Approximate values from a learned model for real and hypothetical materials (not first-principles results).

Within ML-r²SCAN, cubic In3Ga5O12 (Ia-3d, No. 230) is found to have an average longitudinal optical (LO) phonon energy of 57.4 meV.
Co3BO6 (Cm) was studied in ML-r²SCAN, where its average longitudinal optical (LO) phonon energy equals 74.2 meV.
orthorhombic KNa2Li6As3 (P212121, No. 19) was studied in ML-r²SCAN, where its average longitudinal optical (LO) phonon energy equals 26.3 meV.
orthorhombic GdYS3 (Pnma, No. 62) was studied in ML-r²SCAN, where its average longitudinal optical (LO) phonon energy equals 33.7 meV.
Within ML-r²SCAN+rVV10 and r²SCAN, tetragonal Ga3AlSb4 (I-42m, No. 121) is found to have an average longitudinal optical (LO) phonon energy of 29.9 meV.
SrCoF5 (P21/c) was studied in ML-r²SCAN, where its average longitudinal optical (LO) phonon energy equals 42.9 meV.
Within ML-r²SCAN+rVV10 and r²SCAN, tetragonal Zn2GaAgHg2GeSe8 (I-42m, No. 121) is found to have an average longitudinal optical (LO) phonon energy of 18.2 meV.
Within ML-r²SCAN+rVV10 and r²SCAN, CsErS2 (P63/mmc) is found to have an average longitudinal optical (LO) phonon energy of 33.0 meV.